Estimates for ideal, clean interfaces

Q: What does ML-r2SCAN+rVV10 give for the tetragonal Zr5Te4(110)/cubic TaC(100) interface?
A: The work of separation is 1.3 J/m^2.

Task: estimate the ML-r2SCAN+rVV10 result for the tetragonal Ta2Si(112)/cubic Co2MnSi(111) interface.
Answer: work of separation 4.6 J/m^2

Q: What does ML-r2SCAN+rVV10 give for P-62m TaN(11-20) on Pm-3m CoAl(100)?
A: The work of separation is 4.2 J/m^2.

Task: estimate the ML-r2SCAN+rVV10 result for the interface between Sn(100) and PdCoO2(01−11) (remark: this method has passed no lab check, and failed one on pairs that react).
Answer: work of separation 2 J/m^2

Task: estimate the ML-r2SCAN+rVV10 result for the interface between Be(0001) and MgO(001) (remark: this method failed a lab check: a work of adhesion's change between two substrates).
Answer: work of separation 0.7 J/m^2

Q: What does ML-r2SCAN+rVV10 give for Fd-3m Bi2Ir2O7(110) on R-3m PtCoO2(0001)?
A: The work of separation is 3.9 J/m^2.

Q: What does ML-r2SCAN+rVV10 give for the tetragonal TiAl3(101)/monoclinic Hf2Te(001) interface?
A: The work of separation is 1.7 J/m^2.

Task: estimate the ML-r2SCAN+rVV10 result for the cubic V3Sn(100)/hexagonal Tc(0001) interface.
Answer: work of separation 4.4 J/m^2

Q: What does ML-r2SCAN+rVV10 give for the perovskite Ti3AlN(110)/cubic Li2Se(110) interface (remark: this method failed a lab check: work of separation)?
A: The work of separation is 1.8 J/m^2.

Q: What does ML-r2SCAN+rVV10 give for Cmcm BaPd(010) on C2/m NbTe2(20-1)?
A: The work of separation is 1.1 J/m^2.

Task: estimate the ML-r2SCAN+rVV10 result for the hexagonal CaP(10-10)/α-SrTa2O6(100) interface.
Answer: work of separation 1.4 J/m^2

Q: What does ML-r2SCAN+rVV10 give for the hexagonal NbSe2(0001)/hexagonal Zr3Al3C5(0001) interface?
A: The work of separation is 2.5 J/m^2.